# Properties predicted by machine learning (not calculations)

Calculations on the (112) facet of SnGa2Pd5 in I4/mcm with ML-BEEF-vdW, on RPBE's structures yield an adsorption energy of CO by BEEF-vdW of -1.08 eV.
Calculations on Hg2CdZnTe4 in I-42m with ML-r2SCAN meta-GGA yield a static dielectric constant of 16.5.